# Machine-learning estimates for possibly hypothetical materials (not simulated directly)

At the ML-DFT-r2SCAN level, Zr2Te2Se in C2/m shows an estimated band gap of 0.0 eV.